Machine-learning estimates, not calculations

Task: estimate the estimated r2SCAN+rVV10 result for tetragonal CuMnAs(100) on rhombohedral Ca2AsI(0001) (remark: this method failed a lab check: work of separation).
Answer: work of separation 0.49 J m⁻²

Task: estimate the estimated r2SCAN+rVV10 result for tetragonal Ti3Ge(101) on β-Co(110).
Answer: work of separation 4.43 J m⁻²

Q: What does estimated r2SCAN+rVV10 give for tetragonal Zr5Te4(100) on cubic indium antimonide (110) (remark: this method failed a lab check: work of separation)?
A: The work of separation is 0.45 J m⁻².

Q: What does estimated r2SCAN+rVV10 give for cubic CoGa(110) on orthorhombic lanthanum scandate (001) (remark: this method failed a lab check: work of separation)?
A: The work of separation is 1.34 J m⁻².

Task: estimate the estimated r2SCAN+rVV10 result for P63/mcm Sc5Si3(0001) on I4/m Ga2Te5(100) (remark: this method failed a lab check: work of separation).
Answer: work of separation 2.35 J m⁻²

Task: estimate the estimated r2SCAN+rVV10 result for hexagonal rhenium(0001) on orthorhombic scandium monogermanide (001).
Answer: work of separation 3.23 J m⁻²

Q: What does estimated r2SCAN+rVV10 give for rhombohedral trinickel diselenide (11-20) on face-centered cubic lead(111)?
A: The work of separation is 1.95 J m⁻².

Task: estimate the estimated r2SCAN+rVV10 result for hexagonal ruthenium(10-11) on tetragonal dihafnium silicide (211).
Answer: work of separation 5.23 J m⁻²